{"formula": "a-Al2O3-SnO2-Bi2O3-WO3 (23.9 mol% Al2O3, 16.9 mol% Bi2O3 and 15.5 mol% WO3, balance SnO2)", "xc": "ML-r2SCAN+rVV10", "remark": "a learned potential made the glass", "gravimetric density [g/cc]": 6.3}
{"formula": "tetragonal Y2TaO2", "sg": "I4/mmm, tetragonal", "xc": "ML-DFT-r2SCAN", "estimated band gap E_g [eV]": 0.0}
{"formula": "tetragonal ordered BeTe0.75Se0.25", "sg": "P-4m2, tetragonal", "case": "N(Te) defect", "xc": "an ML model of the study of a defect (r2SCAN, against HSE06's band edges)", "remark": "further charges may be stable", "defect formation energy for a midgap Fermi level, minimized over the allowed atomic chemical potentials [eV]": 1.5}
{"formula": "rhombohedral MgHf3Fe8", "sg": "R3m, rhombohedral", "case": "(11-20) facet", "xc": "ML-DFT-r2SCAN", "surface energy σ [J m⁻²]": 2.5}
{"formula": "cubic KTaO3 (100)/tetragonal Ba4As2O (001) junction", "xc": "ML-r2SCAN+rVV10 with HSE06 band edges", "valence band offset ΔE_v (positive if lower in Ba4As2O) [eV]": -3.5}
{"formula": "a-Sb31Se69", "xc": "ML-r2SCAN+D3", "remark": "a learned potential made the glass", "energy of formation per atom [eV/atom]": -0.1}
{"formula": "tetragonal Li2Y2Ge3O10", "sg": "I4/mmm, tetragonal", "xc": "ML-DFT-r2SCAN", "static relative permittivity": 17}
{"formula": "BeZnGe2Se4", "sg": "I-42m", "case": "Cl on Se's site", "xc": "ML-r2SCAN with HSE06 band edges", "remark": "further charges may be stable", "ε(0/1-) − E_v [eV]": 0.9}
{"formula": "amorphous SiO2/HfO2 gate stack with 75% V–25% Tc oxide dipole layer", "xc": "ML-DFT-r2SCAN", "remark": "a learned potential made the glass; this method failed a lab check; the HfO2 is largely crystalline", "Vth change [V]": -0.23}
{"formula": "orthorhombic ordered Ba1.5Sr1.5InSiRh2", "sg": "Amm2, orthorhombic", "xc": "ML-r2SCAN+rVV10", "ω_p [eV]": 2.3}
{"formula": "rhombohedral Pt5In3", "sg": "R3m, rhombohedral", "xc": "ML-r2SCAN, quasi-harmonic to first order", "r2SCAN-calculated average linear thermal expansivity at room temperature [ppm/°C]": 11}
{"formula": "Al15Co14Cu15W56 metallic glass", "xc": "ML-DFT-r2SCAN", "remark": "a learned potential made the glass", "ΔE_form [eV/atom]": 0.3}